ML estimates (not simulated directly):

With ML-HSE06 + SOC, we obtain for the In$_{0.375}$Al$_{0.125}$Ga$_{0.5}$P/Al$_{0.875}$Ga$_{0.125}$As$_{0.125}$P$_{0.875}$ interface on a (001) GaAs substrate (remark: this method failed a lab check) a hole barrier from the first layer into the second of 0.2 eV. With ML-r2SCAN+rVV10, we obtain for ZnYSb$_{2}$ (Cmcm) a bulk modulus of 64 GPa. With ML-r2SCAN, without spin-orbit coupling, over all directions, we obtain for TiLaSbN$_{4}$ (P$\bar{1}$) an electron effective mass of 1.4 electron masses. Calculations on ErKO$_{2}$ (R$\bar{3}$m) with ML-DFT-r2SCAN (remark: without LO-TO splitting) yield a highest zone-center phonon of 490 cm⁻¹. With an ML model of a learned potential, we obtain for a-Si–Ta–Al–O–N (26.9 at.% Si, 5.7 at.% Ta, 3.2 at.% Al, 46.1 at.% O and 17.9 at.% N) a density of 3.5 g/cm³. With ML-DFT-r2SCAN, we obtain for BaCu(CO3)2 (P-3m1) (remark: without LO-TO splitting) a highest zone-center phonon of 1490 cm⁻¹. With ML-DFT-r2SCAN, we obtain for Pt$_{4}$Co$_{6}$Ti$_{6}$ScEr (C222$_{1}$) a bulk modulus of 165 GPa. With ML-DFT-r2SCAN, we obtain for Bi$_{2}$Sc$_{2}$O$_{5}$F$_{2}$ (P2$_{1}$) an electronic permittivity of 4.4.